{"formula": "melt-quenched amorphous La–Te–O (20.6 at.% La, 16.2 at.% Te and 63.2 at.% O)", "xc": "ML-r2SCAN+rVV10", "remark": "a learned potential made the glass", "density [g/cm³]": 5.79}